Surrogate-model predictions

| compound | theory | remark | result |
|---|---|---|---|
| Pm-3m TlCl(110) on C2/c Bi2Se3O10(100) | surrogate r2SCAN+rVV10 | - | ideal work of separation (W_sep) 0.2 J/m² |
| cubic Ir (111)/SiO2 (001) [P4_12_12] | surrogate r2SCAN+rVV10 | this method failed a lab check: work of separation | ideal work of separation (W_sep) 1.8 J/m² |
| tetragonal V5Si3 (100)/orthorhombic CrB (010) | surrogate r2SCAN+rVV10 | - | ideal work of separation (W_sep) 5.1 J/m² |
| CsCl-type NdHg (111)/orthorhombic ZnGeN2 (100) | surrogate r2SCAN+rVV10 | this method failed a lab check: work of separation | ideal work of separation (W_sep) 2.3 J/m² |
| Cu3Au (111) deposited on Ta2Si (112) | surrogate r2SCAN+rVV10 | this method has passed no lab check, and failed one on pairs that react | separation work 3.2 J/m² |
| half-Heusler ZrCoBi (100)/cubic LuNiSb (100) | surrogate r2SCAN+rVV10 | - | ideal work of separation (W_sep) 2.6 J/m² |
| Pm-3m YAg(111) on Fm-3m LiCl(100) | surrogate r2SCAN+rVV10 | this method failed a lab check: work of separation | ideal work of separation (W_sep) 0.5 J/m² |
| CaCu5-type YCo5 (10-10)/orthorhombic ZnSiN2 (100) | surrogate r2SCAN+rVV10 | this method failed a lab check: work of separation | ideal work of separation (W_sep) 2.5 J/m² |
| Pm-3m LuMg(100) on P4/mmm CuAu(001) | surrogate r2SCAN+rVV10 | - | ideal work of separation (W_sep) 3.8 J/m² |
| tetragonal Zr2Ni (110)/hexagonal Mg (0001) | surrogate r2SCAN+rVV10 | - | ideal work of separation (W_sep) 2.2 J/m² |
| rhombohedral Ag3AsSe3 (11-20)/orthorhombic MoO3 (100) | surrogate r2SCAN+rVV10 | - | ideal work of separation (W_sep) 0.3 J/m² |
| Pm-3m YAg(100) on P-3m1 TiSe2(0001) | surrogate r2SCAN+rVV10 | - | ideal work of separation (W_sep) 2.8 J/m² |
| monoclinic NbAs2 (001)/tetragonal TiAl (110) | surrogate r2SCAN+rVV10 | - | ideal work of separation (W_sep) 2.9 J/m² |
| hexagonal CuScO2 (10-10)/cubic BP (111)A | surrogate r2SCAN+rVV10 | - | ideal work of separation (W_sep) 1.2 J/m² |
| Cu (001) deposited on Sr-terminated SrHfO3 (010) | surrogate r2SCAN+rVV10 | this method failed a lab check: a work of adhesion's change between two substrates | separation work 1.1 J/m² |
| tetragonal PdHg (101)/orthorhombic Sr2Sn (001) | surrogate r2SCAN+rVV10 | this method failed a lab check: work of separation | ideal work of separation (W_sep) 1.4 J/m² |
| Pt (111) deposited on W2C (111) | surrogate r2SCAN+rVV10 | this method has passed no lab check, and failed one on pairs that react | separation work 4.3 J/m² |
| Pm-3m ScPt3(110) on Pnnm InS(101) | surrogate r2SCAN+rVV10 | this method failed a lab check: work of separation | ideal work of separation (W_sep) 2 J/m² |
| tetragonal Ni3P (100)/tetragonal MgH2 (100) | surrogate r2SCAN+rVV10 | this method failed a lab check: work of separation | ideal work of separation (W_sep) 2 J/m² |
| B2 TiTc (111)/cubic DyH2 (111) | surrogate r2SCAN+rVV10 | - | ideal work of separation (W_sep) 2.7 J/m² |
| hexagonal BaAgP (0001)/fergusonite GdNbO4 (22-1) | surrogate r2SCAN+rVV10 | - | ideal work of separation (W_sep) 1.1 J/m² |
| orthorhombic Fe3Al2Si4 (001)/monoclinic Pt6Si5 (001) | surrogate r2SCAN+rVV10 | - | ideal work of separation (W_sep) 3.7 J/m² |
| cubic SrPd2 (100)/L12 VIr3 (100) | surrogate r2SCAN+rVV10 | - | ideal work of separation (W_sep) 3.9 J/m² |
| P-6m2 MoP(10-10) on P-3m1 CaMg2As2(0001) | surrogate r2SCAN+rVV10 | this method failed a lab check: work of separation | ideal work of separation (W_sep) 1.1 J/m² |
| I4/mmm In(110) on I4/m Nb5Te4(100) | surrogate r2SCAN+rVV10 | - | ideal work of separation (W_sep) 0.7 J/m² |
| tetragonal ZnSnP2 (101)/cubic AgBr (110) | surrogate r2SCAN+rVV10 | - | ideal work of separation (W_sep) 0.8 J/m² |
| F-43m SiC(110) on R3m InGaZnO4(11-20) | surrogate r2SCAN+rVV10 | - | ideal work of separation (W_sep) 3.5 J/m² |
| bcc V (100)/cubic Mg2Sn (111) | surrogate r2SCAN+rVV10 | this method failed a lab check: work of separation | ideal work of separation (W_sep) 1.8 J/m² |
| hexagonal Nb2GaC (0001)/β-Ag2MoO4 (111) | surrogate r2SCAN+rVV10 | this method failed a lab check: work of separation | ideal work of separation (W_sep) 2.3 J/m² |
| bcc W (110)/orthorhombic FeAl6 (100) | surrogate r2SCAN+rVV10 | - | ideal work of separation (W_sep) 4.2 J/m² |
| Fm-3m Co2MnSn(110) on R-3m NaRhO2(10-14) | surrogate r2SCAN+rVV10 | this method failed a lab check: work of separation | ideal work of separation (W_sep) 2.4 J/m² |
| P63/mmc Hf(10-10) on P-3m1 Ta2C(0001) | surrogate r2SCAN+rVV10 | - | ideal work of separation (W_sep) 4.7 J/m² |